Surrogate-model predictions for real and hypothetical materials (not first-principles results):

Q: What does ML-DFT-r2SCAN give for a neutral Pt vacancy in CoRh2Pt3 (space group P21/m) (Pt-rich)?
A: The ΔE_f is 1.48 eV.

Task: estimate the ML-DFT-r2SCAN result for a neutral vacant hafnium site in Hf3NiSi3 (space group C2/m) (under hafnium-rich conditions).
Answer: ΔE_f 3.36 eV